compound, symmetry, method, remark, result
amorphous La80Ti11S9 oxide, -, ML-r²SCAN+rVV10, a learned potential made the glass, density 5.9 g/cm³
Ba3SnO5 (411), I4/mcm, ML-r²SCAN, -, ionization potential 3.1 eV